# Learned estimates of DFT results for materials that may not exist

At the ML-r2SCAN level, YPd<sub>2</sub>Al<sub>2</sub> (#129) shows an intraband plasma frequency of 4.91 eV.
According to ML-r2SCAN+U on a learned potential's paths, Nd migration by the vacancy mechanism in Nd2ZnPtO6 (P21/c) (charge: 3, path: the easiest) has a migration energy barrier of 3.00 eV.
At the ML-r2SCAN+rVV10 with HSE06 band edges level, Pmmn CuTe(001) on P63/mmc Al5C3N(0001) (remark: this method failed a lab check) shows an electron barrier height of 1.83 eV.
At the ML-r2SCAN+rVV10 level, cubic BaO(100)/NdCuO<sub>2</sub>(01-12) [R-3m] (remark: this method failed a lab check) shows a work of separation of 0.84 J m⁻².
At the ML-r2SCAN level, Pb-doped Ti at 900 K shows a free energy of solute segregation to grain boundaries of -0.34 eV.
At the ML-HSE06+SOC level, the Al<sub>0.0625</sub>Ga<sub>0.9375</sub>As<sub>0.75</sub>P<sub>0.25</sub>/GaAs<sub>0.4375</sub>P<sub>0.5625</sub> heterojunction, coherently strained to (110)-oriented GaP (remark: this method failed a lab check) shows a VBM of the first layer relative to the second layer of 0.21 eV.
At the ML-r2SCAN level, Ba<sub>3</sub>Pt/ZrO<sub>2</sub> (remark: a learned potential made the glass) shows an unrelaxed W<sub>sep</sub> of 2.49 J m⁻².
At the ML-r2SCAN level, Na<sub>2</sub>Si<sub>2</sub>O<sub>5</sub> (#87) shows a r2SCAN high-frequency relative permittivity of 2.24.
According to an ML model of a dielectric-dependent hybrid+SOC, the K<sub>0.5</sub>Ag<sub>0.5</sub>TaO<sub>3</sub>/La<sub>0.5</sub>Bi<sub>0.5</sub>InO<sub>3</sub> heterojunction, coherently strained to (001)-oriented Ba<sub>0.5</sub>Sr<sub>0.5</sub>HfO<sub>3</sub> (remark: this method failed a lab check) has a CBM of the second layer relative to the first layer of 0.95 eV.
According to ML-r2SCAN+rVV10, Sr<sub>4</sub>TiCu<sub>3</sub>As<sub>6</sub>P (#139) has an intraband plasma frequency of 4.18 eV.
According to ML-r2SCAN+rVV10, LaAuS<sub>2</sub> (#3) has a formation energy per atom of -1.54 eV/atom.
According to ML-r2SCAN+rVV10 with HSE06 band edges, a rhombohedral Ni<sub>3</sub>Se<sub>2</sub>(11-20)/cubic AlAs(110) Schottky contact (remark: this method failed a lab check) has an electron barrier height of 1.00 eV.